Estimates, from a fitted model

Columns: ML-estimated minimum direct gap [eV]; ML-estimated Young modulus [GPa]; ML-estimated dielectric constant; ML-estimated band gap [eV]; ML-estimated Debye temperature θ_D [K]
orthorhombic Nd₂Sr₃P₄ [Pnnm, orthorhombic] = 1.08, 80, 20.5, 1.07, 290
Al₀.₀₃Ga₁.₉₇O₃ = 5.18, 220, 11.2, 4.99, 560
Cs₀.₈Ag₀.₂Br = 4.79, 18, 6.6, 4.68, 130
Mg₀.₀₄₆N₀.₉₄₅Sn₀.₀₀₄₄Ge₀.₀₀₄₆ = 5.01, 12, 3.55, 4.76, 200
S3SnSr = 2.04, 70, 16.7, 1.68, 290
Bi₂CuI₇ = 1.53, 19, 12.2, 1.49, 110
GeS₀.₇₉O₀.₂₁ = 1.81, 47, 17.2, 1.70, 260
PbZn₃Ti₇SrO₁₉ = 3.66, 190, 92, 3.12, 500
Cs4GeSe4 = 2.64, 17, 7.5, 2.48, 120
K3Bi2Br9 = 3.01, 17, 13.1, 2.63, 130
NaTaN2 [I-42d] = 2.46, 240, 48.6, 2.21, 440
Cu2GeO3 [Cmc21] = 1.72, 68, 9.0, 2.00, 320
CoGe₃P₃ = 1.04, 170, 25.4, 0.87, 470
CuTmBaSe₃ = 2.18, 70, 13.5, 1.99, 220
ZrNa₈As₄ = 1.39, 39, 12.0, 1.08, 270
WSeO₆ = 3.70, 79, 19.1, 3.39, 310